These calculated values have been blurred a little, so none is exact

The F–N complex (F_{O}–N_{O}) in o-hafnia (Pca2₁, No. 29) was studied in approximate HSE06 hybrid DFT (remark: F_O–N_O(+5) may not be converged), where its transition level above valence band (+5/+4) equals 1.08 eV.